Properties predicted by machine learning for known or invented materials (not calculations):

Fm-3m NiSi2(111) on Pmn21 Ag3PSe4(110); ML-r2SCAN+rVV10 with HSE06 band edges (remark: this method failed a lab check); ΦBp: 0.82 eV
Cu5 Ti1 Zn4 [P4/mmm, No. 123]; ML-r2SCAN; SOC-corrected cohesive energy: 3.13 eV atom⁻¹
YTaO4 (001)/Cu (100), coincidence cell 2; ML-r2SCAN+rVV10; shortest interatomic distance across the interface: 2.03 angstrom
Ba1 O24 Sr7 Ti4 Zr4 [P-1, No. 2]; ML-r2SCAN with spin–orbit coupling; linear spin-splitting coefficient of the conduction band: 0.0000 eV Å
Sc2ThF11 [Ibam]; ML-r2SCAN; electron DOS mass mde: 11.9 mₑ
Gd7HfCoGe14Ir14 [I-4]; ML-r2SCAN; volume-normalized absorption cross section of a small nanosphere in water (400–700 nm): 12.3 μm²/μm³
C1 Hf2 S2 Y2 [Fdd2, No. 43]; ML-r2SCAN; sound velocity vT (shear mode): 3.12 km s⁻¹
WP2 (010)/Pt3Si (11-1); ML-r2SCAN+rVV10; work function of WP2 minus that of Pt3Si: -0.39 eV
Bi1 Br1 Mn1 O2 [P21/m, No. 11]; ML-HSE06; predicted band gap including spin-orbit coupling: 3.20 eV
F1 Fe1 O3 Se1 [P21/c, No. 14]; ML-r2SCAN; vibrational free energy at 600 K: -53 meV per atom
C1 Ca11 Ir2 Sn2 Zn6 [R-3m, No. 166]; ML-r2SCAN; volume-normalized absorption cross section of a small nanosphere in water (400–700 nm): 24.6 μm²/μm³
Ca2 Pt1 Si2 [Cm, No. 8]; ML-r2SCAN; real part of the dielectric constant at a wavelength of 633 nm: 5.7
C8H8N4O [P-1, No. 2]; ML-r2SCAN+rVV10; ρ_calc: 1.49 g/cc
Y2W3O12 [R3m]; ML-r2SCAN; energy separation to the next conduction band: 0.03 eV
Se1 Sm1 Y3 [P21/m, No. 11]; ML-r2SCAN+rVV10; highest plasma frequency ωp in any direction: 2.09 eV
Ge6 Mg1 [Cmmm, No. 65]; ML-r2SCAN; elastic constant C12: 33 GPa
Bi1 K1 O6 Se1 [P312, No. 149]; ML-r2SCAN; electron effective mass along c: 1.70 mₑ
Cd2 Mg1 Se3 [Cmc21, No. 36]; ML-HSEsol, of the electrons alone, at long wavelengths; refr. index: 2.29
Ta5AgV4 [P4/mmm]; ML-r2SCAN; imaginary part of the interband dielectric function at 2 eV: 20.0
Ag5 Cl4 F1 [R3m, No. 160]; ML-r2SCAN+rVV10 shifted to the HSE06 gap; birefringence Δn at long wavelengths: 0.041
Mo1 O8 Sr2 W1 [I-4, No. 82]; ML-r2SCAN; mh* along c: 10.3 mₑ
Sr4P3 [Fmmm]; ML-r2SCAN+rVV10; root-mean-square Fermi velocity: 2.01 ×10⁵ m/s
Li6V2GeBi8O31 [P-1]; ML-r2SCAN+rVV10; maximum phonon wavenumber: 811 cm⁻¹
F12 Ni1 Ta2 [P-1, No. 2]; ML-r2SCAN+rVV10 and HSE06; optical birefringence: 0.016